Predictions of a model fitted to DFT for possibly hypothetical materials

We ran ML-DFT-r2SCAN on Sr2Ag6BiSb4 (Cc) and found that its plasma frequency is 2.3 eV.
We ran ML-DFT-r2SCAN on Y$_4$PdGa (F$\bar{4}$3m) and found that its plasma frequency is 1.4 eV.
We ran ML-DFT-r2SCAN on SrY$_4$AsAu$_6$ (P$\bar{4}$) and found that its plasma frequency is 3.0 eV.
When Ba$_3$Pd$_2$Ag (R$\bar{3}$c) is calculated with ML-DFT-r2SCAN, the plasma frequency is 2.7 eV.
We ran ML-DFT-r2SCAN on Ta$_4$VFe (C2/m) and found that its plasma frequency is 4.2 eV.
We ran ML-DFT-r2SCAN on La$_2$Rh$_5$Mg (Cmcm) and found that its plasma frequency is 2.7 eV.
We ran ML-DFT-r2SCAN on Ba$_3$Cu$_9$Hg$_2$ (Immm) and found that its plasma frequency is 3.6 eV.
When Ba$_2$PtIn (Amm2) is calculated with ML-DFT-r2SCAN, the plasma frequency is 3.0 eV.
We ran ML-DFT-r2SCAN on Zr3NbN4 (Cmmm) and found that its plasma frequency is 7.4 eV.
When Mg$_2$Si$_3$Bi (Fmmm) is calculated with ML-DFT-r2SCAN, the plasma frequency is 4.8 eV.
When Co$_2$Ni (Cmcm) is calculated with ML-DFT-r2SCAN, the plasma frequency is 6.6 eV.
When La$_{17}$Ni$_2$Sn$_{11}$Bi$_2$P (Fddd) is calculated with ML-DFT-r2SCAN, the plasma frequency is 1.0 eV.